Surrogate-model predictions (not calculations):

With ML-r2SCAN+rVV10, we obtain for Ca1 La5 Mg6 (C2/m) a 11 component of the elastic stiffness tensor in Voigt notation of 59 GPa.